Surrogate-model predictions

Crystal; Space group; Case; Method; Remark; Result
baddeleyite-type HfO2; -; Cd–Co complex (Cd(Hf)–Co(i)); ML-DFT-HSE06; shallow levels aren't counted; transition level below conduction band (+1/0) 3.67 eV
wurtzite ZnO; P63mc; Mn on Zn's site next to interstitial N; ML-estimated DFT-HSE06; shallow levels aren't counted; transition level below conduction band (0/-1) 0.32 eV